Estimates from a network trained on simulations for known or invented materials (not simulated directly):

Ag1 In1 Mo1 O5 [C2/c], (110) facet, from the bulk band edges by ML-r2SCAN → ionization potential 6.71 eV
K2La2Ti3O10 [I4/mmm], (103) surface, from the bulk band edges by ML-r2SCAN → ionization potential 5.44 eV
F8 Fe2 Ta1 [C2/m], (201̄) facet, from the bulk band edges by ML-r²SCAN+U → ionization potential 5.58 eV
ordered HgSe₀.₂₅Te₀.₇₅ [P1̄], (1̄12) facet, from the bulk band edges by ML-r²SCAN+rVV10 → ionization potential 5.21 eV
H2 K1 P1 S2 [C2/c], (001) facet, from the bulk band edges by ML-HSE06 → ionization potential 6.07 eV
Cu2 Ga4 O14 Sr9 [C2/m], (111̄) facet, from the bulk band edges by ML-r2SCAN → ionization potential 3.49 eV
Ba1 Cr1 O4 [P2₁/c], (001) facet, from the bulk band edges by ML-r2SCAN → ionization potential 7.41 eV
O5 Pt1 S1 [Pnma], (101) facet, from the bulk band edges by ML-HSE06 → ionization potential 9.21 eV
Ba2 Ga2 O5 [Imma], (011) facet, from the bulk band edges by ML-r2SCAN → ionization potential 3.90 eV
N6 Sc1 Ta3 [Pmn2₁], (001) facet, from the bulk band edges by ML-HSE06 → ionization potential 6.08 eV
Cr1 K1 P1 S13 [P2₁], (010) facet, from the bulk band edges by ML-HSE06 → ionization potential 6.11 eV
FeHfF6 [Immm], (010) surface, from the bulk band edges by ML-HSE06 → ionization potential 6.90 eV
As1 Na3 [P6₃/mmc], (101̄0) facet, from the bulk band edges by ML-r2SCAN → ionization potential 2.74 eV
SrHAsO₄·H₂O [Pbca], (001) facet, from the bulk band edges by ML-HSE06 → ionization potential 8.17 eV
HNiGaF6 [P-31c], (10-12) surface, from the bulk band edges by ML-r2SCAN → ionization potential 9.42 eV
CdSe [P2/m], (001) surface, from the bulk band edges by ML-HSE06 → ionization potential 6.08 eV
Ca7 F8 O6 Sc2 [C2/m], (001) facet, from the bulk band edges by ML-HSE06 → ionization potential 6.53 eV
H₂₆C₂₇N₂O₁₂ [P4̄m2], (100) facet, from the bulk band edges by ML-HSE06 → ionization potential 6.47 eV
NaBe4SbO7 [P63mc], (10-10) surface, from the bulk band edges by ML-HSE06 → ionization potential 8.13 eV
Ba3MgSb2S9 [P63/mmc], (10-12) surface, from the bulk band edges by ML-HSE06 → ionization potential 5.79 eV
ThSiO4 [I41/a], (101) surface, from the bulk band edges by ML-HSE06 → ionization potential 7.08 eV
O6 Sm1 Te1 Tl1 [P3̄1c], (0001) facet, from the bulk band edges by ML-HSE06 (remark: 4f levels left out) → ionization potential 8.22 eV
ordered Hg₀.₂₅Zn₀.₇₅Te [I4̄2m], (101) facet, from the bulk band edges by ML-r²SCAN+rVV10 → ionization potential 5.32 eV
La1 O3 Tb1 [C222], (010) facet, from the bulk band edges by ML-r2SCAN (remark: 4f levels left out) → ionization potential 4.60 eV